Estimated by a model fitted to DFT

Formula	Space group	System	Functional	Remark	Result
polar orthorhombic hafnium oxide	Pca21	Fe-Re pair (Fe_i–Re_Hf)	ML-predicted HSE	shallow levels aren't counted	transition level ε(−/2−) measured from the VBM 4.88 eV
4H-silicon carbide	-	Ga-Au pair (Ga_Si–Au_C)	ML-predicted HSE	shallow levels aren't counted	transition level ε(0/−) measured from the VBM 1.57 eV